A fitted model's guesses for materials that may not exist (not calculations)

At the ML-r2SCAN+rVV10 level, Mn₄CuSbTe₃ (No. 33) shows a hole mass of 0.85 m0. At the ML-r²SCAN level, Y11RhF36 (R3) shows a hole mass of 48 m0.